Approximate values: calculated results with some random noise added.

When the Sn_In–Be_In complex in zinc-blende InP is treated with approximate HSE, the E_bind for neutral pair from neutral constituents (energy released on pairing) is about 1.74 eV.
[approximate r²SCAN] The E_mig for 3D diffusion for C-vacancy-assisted migration of C-site B in 3C-SiC (+1 charge state) is 5.68 eV.
For Ga-doped a-Ti0.33(Si,Ge)0.67/Si0.5Ge0.5 contact sample 2 (dopant on Si site 1, plane 4, coordination: 1 Ge + 3 Si), the electron barrier height shift at the approximate HSE06 + spin-orbit coupling level of theory is about 0.6 eV.
Approximate r2SCAN+rVV10 with HSE06 band edges puts the band offset CBM(ZrO2) − CBM(Na3AgO2) for P42/nmc ZrO2(100) on Ibam Na3AgO2(001) at 1.7 eV.
For the AlGaN (Al content 43.75%)/AlGaN (Al content 12.5%) interface (substrate: GaN(0001)), we find the approximate HSE06 + spin-orbit coupling band offset CBM(Al0.125Ga0.875N) − CBM(Al0.4375Ga0.5625N) to be -0.43 eV.
The table lists the approximate HSE06 + spin-orbit coupling electron barrier height shift for As for Si in plane 1 (site 1, with 2 Ge and 2 Si as neighbours) at a contact of amorphous Ti0.33(Si,Ge)0.67 on Si0.5Ge0.5, sample 2 as about -0.29 eV.
As for In0.5Al0.5As on In0.5Ga0.5As(001) with Cl incorporated interstitially at the interface (impurity sheet density 1.44×10¹⁴ cm⁻²), the relative energy of the interface interstitial (main interface site as zero) with approximate HSE comes out at 0.0 eV.
If you need the work of separation without relaxation for the monolayer PtTe2/Al(110) interface, approximate r2SCAN+rVV10 gives about 0.8 J/m².
System: the F_i–Ga_Ge complex in diamond-cubic Ge; functional: approximate HSE; E_bind for neutral pair from neutral constituents (energy released on pairing): about 1.4 eV.
Entry for the N_C–Ga_Si complex in 4H-SiC: approximate HSE E_bind for neutral pair from neutral constituents (energy released on pairing) = about 3.73 eV.
The E_bind for neutral pair from neutral constituents (energy released on pairing) that approximate HSE assigns to the Zn_Ga–Mn_Ga complex in wurtzite GaN (P6_3mc) is 1.22 eV.
The approximate PBE0 result for the E_bind for (Fe_Ga–Li_Ga)⁻ from Fe_Ga⁰ + Li_Ga⁻ (energy released on pairing) of the Li_Ga–Fe_Ga complex in β-Ga2O3 is about 0.47 eV.
